Estimates from a network trained on simulations for known or invented materials:

Task: estimate the ML-HSE06 result for tetragonal Zn₂TiO₄.
Answer: electronic polarizability αe 9.5 Å³ per formula unit

Task: estimate the ML-r2SCAN result for Ti₄Mo₂CoAl in R3̄m.
Answer: cohesive energy 5.10 eV atom⁻¹

Task: estimate the ML-r2SCAN result for Li₂Cd₂Zr₄O₁₁ in P1̄.
Answer: energy difference between the first and second conduction bands 0.54 eV

Task: estimate the ML-r2SCAN result for NaSr₂Cd₂N₃ in C2/c.
Answer: estimated hydrostatic deformation potential of the lowest direct gap (dE/d ln V) -2.11 eV

Q: What does ML-r2SCAN+rVV10 shifted to the HSE06 gap give for Ba₈As₃NCl₄ in R3̄m?
A: The refractive index for 589 nm light polarised parallel to the c-axis is 2.76.

Task: estimate the ML-r2SCAN result for V₂Cu₃Sn₈ in I4̄3d.
Answer: longitudinal wave speed cL 4.06 km/s

Q: What does ML-r2SCAN+rVV10 give for iridium(100) [Fm3̄m]/copper cadmium tin sulfide (001) [I4̄2m]?
A: The interface dipole Δ is 0.97 eV.

Q: What does ML-r2SCAN give for GdYV₂O₈ in I4̄m2 (at 300 K)?
A: The κ-weighted median phonon relaxation time is 9.1 ps.